Approximate values from a learned model for known or invented materials (not first-principles results).

orthorhombic ThIn$_{3}$FeP$_{12}$ (Pnma)
functional: ML-r²SCAN
effective mass of holes: 1.01 m₀

monoclinic MnSe$_{3}$O$_{9}$ (Cc)
functional: ML-r²SCAN+U
effective mass of holes: 22.0 m₀

orthorhombic CaSc$_{2}$Ge$_{3}$Se$_{7}$ (Pnma)
functional: ML-r²SCAN+rVV10, averaged at 300 K
mean hole effective mass m$_{h}$*: 0.70 m₀

monoclinic C$_{8}$H$_{12}$N$_{2}$O$_{3}$ (P2$_{1}$)
functional: ML-r²SCAN+rVV10
effective mass of holes: 8.5 m₀

monoclinic TlSc(CO$_{3}$)$_{2}$ (C2/c)
functional: ML-r²SCAN
effective mass of holes: 3.9 m₀

BaCaTi2O6 (Pmm2)
functional: ML-r²SCAN
effective mass of holes: 1.77 m₀

tetragonal CsKAg$_{2}$S$_{2}$ (P4mm)
functional: ML-r²SCAN+rVV10
effective mass of holes: 1.00 m₀

trigonal CoSnNbO$_{6}$ (P$\bar{3}$1c)
functional: ML-r²SCAN+U
effective mass of holes: 4.0 m₀

trigonal PbMgBeF$_{6}$ (P$\bar{3}$1c)
functional: ML-r²SCAN
effective mass of holes: 1.40 m₀

triclinic Be$_{3}$CdBr$_{8}$ (P1)
functional: ML-r²SCAN+rVV10
effective mass of holes: 5.1 m₀

orthorhombic NaAuNpS$_{3}$ (Cmcm)
functional: ML-r²SCAN
effective mass of holes: 2.20 m₀

orthorhombic CuAsS$_{2}$ (Pna2$_{1}$)
functional: ML-r²SCAN
effective mass of holes: 1.00 m₀

monoclinic KC$_{4}$O$_{3}$N$_{2}$H$_{4}$I (P2$_{1}$/c)
functional: ML-r²SCAN
effective mass of holes: 6.9 m₀

monoclinic Tl$_{12}$Bi$_{4}$I$_{21}$Br$_{3}$ (P2$_{1}$/c)
functional: ML-r²SCAN+rVV10
effective mass of holes: 1.14 m₀

tetragonal LiAgMgBr$_{4}$ (P$\bar{4}$m2)
functional: ML-r²SCAN+rVV10
effective mass of holes: 2.28 m₀

monoclinic GaB$_{2}$Sb$_{3}$ (Cc)
functional: ML-r²SCAN+rVV10
effective mass of holes: 0.249 m₀

Sm₂USe₅ (C2/m)
functional: ML-r²SCAN+rVV10, without spin-orbit coupling, averaged at 300 K, over all directions
mean hole effective mass m$_{h}$*: 2.68 m₀

orthorhombic Ba$_{3}$PN (Pnma)
functional: ML-r²SCAN
effective mass of holes: 0.95 m₀

monoclinic Ga$_{2}$Ge$_{2}$O$_{7}$ (C2/m)
functional: ML-r²SCAN
effective mass of holes: 3.5 m₀

tetragonal TlBCl$_{4}$ (I4/mcm)
functional: ML-r²SCAN
effective mass of holes: 2.04 m₀

Na2CuInF8 (P-1)
functional: ML-r²SCAN
effective mass of holes: 14.5 m₀

orthorhombic Sr$_{3}$O$_{4}$ (Pbam)
functional: ML-r²SCAN
effective mass of holes: 2.77 m₀

orthorhombic Cs$_{3}$LiBi$_{2}$H$_{2}$O$_{6}$ (Amm2)
functional: ML-r²SCAN
effective mass of holes: 2.59 m₀

tetragonal CsAl$_{7}$O$_{2}$N$_{6}$ (I$\bar{4}$m2)
functional: ML-r²SCAN+rVV10
effective mass of holes: 2.12 m₀

Na4SrMgSi2O8 (Pbcm)
functional: ML-r²SCAN
effective mass of holes: 5.9 m₀

Rb2TiCl2F4 (C2/m)
functional: ML-r²SCAN
effective mass of holes: 4.9 m₀

triclinic C$_{18}$H$_{32}$N$_{8}$O$_{2}$ (P$\bar{1}$)
functional: ML-r²SCAN+rVV10
effective mass of holes: 7.8 m₀

orthorhombic Ho$_{3}$Ti$_{4}$O$_{12}$ (Pnma)
functional: ML-r²SCAN+U
effective mass of holes: 16.6 m₀

BiAl₂As₃ (Cc)
functional: ML-r²SCAN, without spin-orbit coupling, averaged at 300 K, over all directions
mean hole effective mass m$_{h}$*: 0.51 m₀

GeV2Cl6 (C2/m)
functional: ML-r²SCAN+U+rVV10
effective mass of holes: 6.4 m₀

tetragonal Ca$_{3}$Mg$_{2}$CdO$_{6}$ (P$\bar{4}$n2)
functional: ML-r²SCAN+rVV10
effective mass of holes: 1.57 m₀

Li2SnV3O8 (Cc)
functional: ML-r²SCAN+U
effective mass of holes: 6.2 m₀